MgTiO<sub>3</sub> (01-12)/monoclinic Ga<sub>2</sub>O<sub>3</sub> (100) interface by ML-r2SCAN+rVV10 with HSE06 band edges => E<sub>v</sub>(film) - E<sub>v</sub>(substrate) -0.01 eV
LaSF (001)/Al<sub>2</sub>O (110) [Pn-3m] interface by ML-r2SCAN+rVV10 with HSE06 band edges => E<sub>v</sub>(film) - E<sub>v</sub>(substrate) -2.07 eV